Pd7SnMg2 (P2/m) | ML-DFT-r2SCAN | E_form: -0.5 eV/atom
monolayer GaSe on TiN(110) | ML-r2SCAN+rVV10 with HSE06 band edges (remark: this method failed a lab check) | n-type barrier height: 0.9 eV
lanthanum(III) hypophosphite (R-3) | ML-r2SCAN+rVV10 and HSE06 | high-frequency relative permittivity: 2.6
LiZnSn (F-43m) | ML-r2SCAN+rVV10 | B0: 49 GPa